# Estimates from a network trained on simulations for real and hypothetical materials (not first-principles results)

We ran ML-DFT-HSE06 on Ga₁₆Ge₁₃Si₁₉Se₄₂S₁₀ glass (remark: a learned potential made the glass) and found that its predicted electronic band gap ignoring tail states is 2.2 eV. When ScCu₂Pt₃ (C2/m, #12) is calculated with ML-DFT-r2SCAN, the predicted band gap is 0.0 eV.